Surrogate-model predictions for materials that may not exist:

Calculations on the Ge–Ir antisite pair in HfIrGe3 (space group #65) (charge: 0) with ML-DFT-r2SCAN yield a defect formation energy E_form of a closely spaced antisite pair of 1.69 eV.

Calculations on BaV2P2 (space group #139) with ML-DFT-r2SCAN yield an electron-phonon resistivity at 300 K of 48 μΩ-cm.

With ML-DFT-HSE06, we obtain for a N substitutional on S (N_{S}) in CuBS2 (space group #122) (remark: further charges may be stable) a (+1/0) CTL above the VBM of 0.01 eV.

With ML-r²SCAN+U, we obtain for MgCrGe(PS4)3 (space group #161) a m_e* of 0.87 m_0.

Calculations on amorphous Ga35As11S41Te13 with ML-r²SCAN with HSE06's shift (remark: a learned potential made the glass; this method failed a lab check) yield an estimated Tauc gap energy E_T of 1.50 eV.

Calculations on LaAl0.5Sc0.5O3/NaSbO3, pseudomorphic on La0.5Y0.5Ga0.25Sc0.75O3(001) with an ML model of a dielectric-dependent hybrid + spin-orbit coupling (remark: this method failed a lab check) yield a valence band lineup (LaAl0.5Sc0.5O3 measured from NaSbO3) of 0.57 eV.

Calculations on the Cs2NaAlH6(11-26) surface (space group #166) with ML-r²SCAN+D4 yield an E_surf of 0.32 J m⁻².

Calculations on the K2LiPO4(101) surface (space group #12) (from the bulk band edges) with ML-DFT-r2SCAN yield an ionization potential of 4.85 eV.